| compound | symmetry | method | hole effective mass mp* [m_e] |
|---|---|---|---|
| Ca2LaGaS5 | Cmc2_1 | ML-r2SCAN+rVV10 | 1.4 |